Rough figures, taken from calculations and perturbed at random.

If you need the segregation energy E_seg from the Si₀.₅Ge₀.₅ interior for substitutional Be on Ge or Si sites at the Si₀.₅Ge₀.₅/Si(001) interface (1.69×10¹⁴/cm²) (remark: the alloy is an ordered stand-in), approximate HSE06 gives about 0.2 eV.
The segregation energy E_seg from the In₀.₅Ga₀.₅P interior obtained with approximate r²SCAN for an interstitial hydrogen atom at the interface of In₀.₅Ga₀.₅P grown on (001)-oriented GaAs (1.56×10¹⁴/cm²) is 0.04 eV.
When N replacing Ge or Si at the interface between Ge and the Si(001) substrate (1.69×10¹⁴/cm²) (remark: another sort of site lies lower) is treated with approximate r²SCAN, the segregation energy relative to bulk germanium is -0.51 eV.
Property: segregation energy relative to bulk silicon; system: Tl replacing Ge or Si at the interface between Ge and the Si(110) substrate (1.59×10¹⁴/cm²); approximate r²SCAN value: -0.33 eV.
The approximate r²SCAN result for the segregation energy relative to bulk silicon of substitutional Bi on Ge or Si sites at the Si₀.₇₅Ge₀.₂₅/Si(001) interface (0.84×10¹⁴/cm²) (remark: the alloy is an ordered stand-in) is -0.07 eV.
